# Estimates from a network trained on simulations for possibly hypothetical materials (not first-principles results)

- Pt3PaDy4B16 (Pmm2), (001) surface: ML-DFT-r2SCAN E_surf 2.2 J/m²
- ScYTl2Te4 (P1): ML-r²SCAN+rVV10 enthalpy of formation -1.1 eV atom⁻¹
- Ir3Fe2Ga12Sc4 (C2), (100) surface: ML-DFT-r2SCAN vacuum work function 4.2 eV
- β-Al0.5In0.25Ga1.25O3/β-AlGaO3 on β-Al0.75In0.25GaO3(010): an ML model of a dielectric-dependent hybrid + SOC (remark: this method failed a lab check) conduction band offset E_c(second layer) − E_c(first layer) 0.9 eV
- amorphous Co35B35P30: ML-DFT-r2SCAN (remark: a learned potential made the glass; the modulus is about 15% above a fully relaxed glass's) Young's modulus 167 GPa
- LiCo4Ge3 (Im-3m): ML-DFT-r2SCAN predicted band gap E_g 0.0 eV
- ReTl3Br8 (C222): ML-DFT-HSE06 predicted band gap E_g 0.9 eV
- Se7SF8 (P31m): ML-r²SCAN+rVV10 shear elastic modulus 7 GPa
- PbTiB2O6 (R-3): ML-r²SCAN+U (remark: without LO-TO splitting) highest optical phonon frequency at Γ 1240 cm-1
- TiSmSb (P4/nmm): ML-DFT-r2SCAN bulk modulus 83 GPa
- CaSe (P63mc), La on Ca's site: ML-DFT-HSE06 (remark: further charges may be stable) donor level (+1/0) above E_v 3.3 eV
- (Cs,Mo)O_x-inserted amorphous SiO2/HfO2 (inserted cations: 50% Cs, 50% Mo): ML-DFT-r2SCAN (remark: a learned potential made the glass; this method failed a lab check; the HfO2 is largely crystalline) V_th shift -1.29 V
- Ni3OF5 (P21): ML-r²SCAN+U electron effective mass 20 mₑ
- amorphous S80Ta20 oxide: an ML model of a learned potential density (d) 3.7 g/cm³
- F-43m AlAs(110) on I4/mmm Bi2O2Te(101): ML-r²SCAN+rVV10 (remark: this method failed a lab check) work per unit area to separate the interface into two free surfaces 0.7 J/m²
- PbHfO3/BaHf0.75Sn0.25O3 on Ba0.5Ca0.5HfO3(001): an ML model of a dielectric-dependent hybrid + SOC (remark: this method failed a lab check) valence band offset E_v(first layer) − E_v(second layer) 1.2 eV
- Ga3In2O6N (R3m): ML-DFT-HSE06 predicted band gap E_g 2.5 eV
- Li4Ba7Si3P14 (C2221): ML-DFT-r2SCAN (remark: without LO-TO splitting) highest optical phonon frequency at Γ 541 cm-1
- KTa0.75Nb0.25O3/La0.5Bi0.5ScO3 on LaScO3(001): an ML model of a dielectric-dependent hybrid + SOC (remark: this method failed a lab check) conduction band offset E_c(second layer) − E_c(first layer) 1.2 eV
- Pm-3m HoHg(100) on Pbam Ru5Si3(100), fit 3: ML-r²SCAN+rVV10 (remark: this method failed a lab check) work per unit area to separate the interface into two free surfaces 4.4 J/m²
- LaPaSr2As4 (P2/m): ML-DFT-HSE06 predicted band gap E_g 0.8 eV
- Lu6ScB18Ru5W (P3m1): ML-DFT-r2SCAN plasma energy ħω_p 1.9 eV
- Ni4CdS5 (P3m1): ML-r²SCAN+rVV10 shear elastic modulus 30 GPa
- MoCrGaO6 (P42nm): ML-r²SCAN+U m_h* 6 mₑ
- Ga5N3P2 (Imm2): ML-r²SCAN+rVV10 enthalpy of formation -0.5 eV atom⁻¹
- Al2WN4 (I-4), W and Al on each other's sites, charge: 0: ML-DFT-r2SCAN close anti-site pair energy 3.3 eV
- MoMgBaO5 (P-1), (001) surface: ML-DFT-r2SCAN r2SCAN-calculated hydrogen adsorption energy ΔE_H -0.1 eV
- TaInPb2O6 (Fm-3m): ML-r²SCANh predicted band gap E_g 4.0 eV
- Ac2S3 (P-1), O-on-Ac substitution (O_Ac), at the allowed chemical potentials that minimize its formation energy: ML-r²SCAN with HSE06 band edges (remark: further charges may be stable) formation energy (E_F = E_g/2) 2.7 eV
- AlCuO2 (P63/mmc), Mg-on-Cu substitution (Mg_Cu): ML-r²SCAN with HSE06 band edges (remark: further charges may be stable) donor level (+1/0) above E_v 2.6 eV
- Ga2Ta3C2 (P63/mmc), (10-11) surface: ML-DFT-r2SCAN vacuum work function 4.1 eV
- CoAl(110) bonded to KCl(001): ML-r²SCAN+rVV10 with HSE06 band edges n-type barrier height 3.1 eV